# Predictions of a model fitted to DFT for possibly hypothetical materials (not calculations)

When CaY$_2$TiO$_6$ (R3) (T = 300 K) is calculated with ML-r2SCAN, the thermal diffusivity due to phonons is 2.53 mm²/s.

When BaSc$_2$In$_2$CuO$_8$ (P2/m) is calculated with ML-r2SCAN+U, the predicted minimum vertical gap between the valence and conduction bands is 2.00 eV.

We ran ML-r2SCAN on KAl$_3$Pu$_3$Te$_3$ (P$\bar{3}$1m) and found that its cell volume per atom is 30.5 Å^3/atom.

When Ca2HfMn6CuMo3 (P2/m) is calculated with ML-r2SCAN, the energy of formation including the spin-orbit interaction is 0.08 eV atom⁻¹.